Approximate values: calculated results with some random noise added.

The approximate HSE06 value of the pairing energy for neutral pair from neutral constituents (energy cost of separating the pair) for P at the N position paired with In at the Ga position (PN–InGa) in hexagonal GaN is -0.15 eV.
Question: For Hf at the Si position paired with C at the N position (HfSi–CN) in β-Si3N4, what is the pairing energy for neutral pair from neutral constituents (energy cost of separating the pair) in approximate HSE06? Answer: about -0.65 eV.
At the approximate HSE06 level, the pairing energy for neutral pair from neutral constituents (energy cost of separating the pair) for antisite B on the N sublattice paired with Al at the B position (BN–AlB) in h-BN is about 0.8 eV.
We consider Na on Cu's site next to Na on Cu's site in Cu2O (Pn-3m), for which the approximate HSE06 pairing energy for neutral pair from neutral constituents (energy cost of separating the pair) is about 0.69 eV.
With exchange and correlation described by approximate HSE06, the pairing energy for neutral pair from neutral constituents (energy cost of separating the pair) for S at the O position paired with C at the O position (SO–CO) in baddeleyite-type HfO2 (remark: a level of C_O–S_O may be missing) is about 2.2 eV.
In the approximate HSE06 description of Y at the Hf position paired with Sc at the Hf position (YHf–ScHf) in baddeleyite-type HfO2, the pairing energy for neutral pair from neutral constituents (energy cost of separating the pair) is 1.43 eV.
The approximate HSE06 value of the pairing energy for neutral pair from neutral constituents (energy cost of separating the pair) for C on O's site next to Y on Hf's site in HfZrO4 (Pc, an ordered alloy) is 3.1 eV.
For In on Sn's site next to a vacancy of O in alpha-SnO (P4/nmm), the pairing energy for neutral pair from neutral constituents (energy cost of separating the pair) at the approximate HSE06 level of theory is 0.41 eV.
When antisite Si on the Hf sublattice paired with N at the O position (SiHf–NO) in zircon-type HfSiO4 is treated with approximate HSE06, the pairing energy for neutral pair from neutral constituents (energy cost of separating the pair) is 0.6 eV.
For the pairing energy for neutral pair from neutral constituents (energy cost of separating the pair) for a Mn interstitial defect paired with substitutional Ga (Mn_{i}–Ga_{Si}) in diamond cubic Si, the approximate HSE06 value is 1.6 eV.
The approximate HSE06 result for the pairing energy for neutral pair from neutral constituents (energy cost of separating the pair) of a H interstitial defect paired with P at the Si position (H_{i}–P_{Si}) in zinc-blende Si0.5Ge0.5 (#216, an ordered alloy) (remark: P_Si(+1) can rearrange into a lower defect) is about 1.11 eV.
The pairing energy for neutral pair from neutral constituents (energy cost of separating the pair) for P at the N position paired with In at the Ga position (PN–InGa) in wurtzite GaN, according to approximate HSE06, is 0.4 eV.
Approximate HSE06 predicts the pairing energy for neutral pair from neutral constituents (energy cost of separating the pair) for Sb on Sn's site next to a vacancy of Sn in rutile SnO2 (P42/mnm) (remark: the host may rearrange around Sb_Sn–v_Sn(0); Sb_Sn–v_Sn can rearrange into a lower defect; v_Sn(0) can rearrange into a lower defect; the host may rearrange around v_Sn(0); v_Sn can rearrange into a lower defect) to be about 2.1 eV.
The approximate HSE06 pairing energy for neutral pair from neutral constituents (energy cost of separating the pair) for Zn at the Ga position paired with antisite As on the Ga sublattice (ZnGa–AsGa) in zinc-blende GaAs is about 1.27 eV.
In the approximate HSE06 description of Ta at the Hf position paired with Sr at the Hf position (TaHf–SrHf) in ordered Hf0.5Zr0.5O2 (#7, an ordered alloy), the pairing energy for neutral pair from neutral constituents (energy cost of separating the pair) is about 3.47 eV.
At the approximate HSE06 level, the pairing energy for neutral pair from neutral constituents (energy cost of separating the pair) for Lu on Hf's site next to N on O's site in monoclinic HfO2 (P21/c) is 1.31 eV.
Modelling Hf at the In position paired with F at the O position (HfIn–FO) in bixbyite In2O3 with approximate HSE06, one finds that the pairing energy for neutral pair from neutral constituents (energy cost of separating the pair) is -0.4 eV.
